Approximate values from a learned model for real and hypothetical materials

When Ra3SiO4F2 (Pnma, No. 62) (at 300 K) is calculated with ML-r2SCAN+U, the isotopically pure lattice thermal conductivity is 0.84 W/(m K).
When germanium-silicon-arsenic-selenium glass (19 at.% Ge, 12 at.% Si, 19 at.% As and 50 at.% Se) is calculated with ML-hybrid DFT (HSE06) (remark: a learned potential made the glass), the predicted gap without tail states is 2.13 eV.